Surrogate-model predictions (not first-principles results)

interface between CuZn (110) and YVO4 (110) / ML-r2SCAN+rVV10 (remark: this method failed a lab check) / W_sep: 0.6 J/m2
interface between Rh (111) and HfSi (210) / ML-r2SCAN+rVV10 (remark: this method failed a lab check) / W_sep: 4.8 J/m2
interface between Al (111) and Pb-terminated PbTiO3 (100) / ML-r2SCAN+rVV10 (remark: this method failed a lab check) / W_sep: 0.7 J/m2
TiN(001) on NaTaO3(010) (orthorhombic perovskite structure) / ML-r2SCAN+rVV10 (remark: this method failed a lab check) / W_sep: 0.7 J/m2
interface between NiAl (110) and B2O3 (01−11) / ML-r2SCAN+rVV10 (remark: this method failed a lab check) / W_sep: 0.3 J/m2
interface between Ag (001) and TiN (110) / ML-r2SCAN+rVV10 (remark: this method failed a lab check) / W_sep: 2.0 J/m2
interface between CuPd (110) and RuO2 (101) / ML-r2SCAN+rVV10 (remark: this method failed a lab check) / W_sep: 2.0 J/m2
interface between Pt (111) and TiAl-terminated Ti3AlC (001) / ML-r2SCAN+rVV10 (remark: this method failed a lab check) / W_sep: 5.0 J/m2
interface between Pd (111) and HfSi2 (101) / ML-r2SCAN+rVV10 (remark: this method failed a lab check) / W_sep: 4.3 J/m2
Zn(0001) on MoO2(100) (tugarinovite structure) / ML-r2SCAN+rVV10 (remark: this method failed a lab check) / W_sep: 0.9 J/m2
Pt(111) on TaSi2(0001) (C40 structure) / ML-r2SCAN+rVV10 (remark: this method failed a lab check) / W_sep: 5.2 J/m2
interface between CoAl (110) and Ta2O5 (110) / ML-r2SCAN+rVV10 (remark: this method failed a lab check) / W_sep: 1.2 J/m2
interface between Ni (111) and HfSi (111) / ML-r2SCAN+rVV10 (remark: this method failed a lab check) / W_sep: 4.1 J/m2
W(110) on NaCl(110) (rock salt structure) / ML-r2SCAN+rVV10 (remark: this method failed a lab check) / W_sep: 0.6 J/m2
interface between Pb (111) and WO3 (−101) / ML-r2SCAN+rVV10 (remark: this method failed a lab check) / W_sep: 0.5 J/m2
CuAu(101) on CaO(001) (rock salt structure) / ML-r2SCAN+rVV10 (remark: this method failed a lab check) / W_sep: 0.9 J/m2
interface between Ba (110) and C-terminated W2C (110) / ML-r2SCAN+rVV10 (remark: this method failed a lab check) / W_sep: 2.1 J/m2
interface between Ir (111) and Ta2C (01−12) / ML-r2SCAN+rVV10 (remark: this method failed a lab check) / W_sep: 4.7 J/m2
Au(001) on ScPO4(100) (zircon structure) / ML-r2SCAN+rVV10 (remark: this method failed a lab check) / W_sep: 0.5 J/m2
interface between Ti (0001) and ReO3 (110) / ML-r2SCAN+rVV10 (remark: this method failed a lab check) / W_sep: 5.4 J/m2
interface between Be (0001) and Ta2O5 (100) / ML-r2SCAN+rVV10 (remark: this method failed a lab check) / W_sep: 0.9 J/m2
interface between Cu (111) and PdSi (011) / ML-r2SCAN+rVV10 (remark: this method failed a lab check) / W_sep: 2.8 J/m2
interface between Ir (001) and Y2Si2O7 (111) / ML-r2SCAN+rVV10 (remark: this method failed a lab check) / W_sep: 1.3 J/m2
interface between Rh (111) and ZrC (001) / ML-r2SCAN+rVV10 (remark: this method failed a lab check) / W_sep: 3.6 J/m2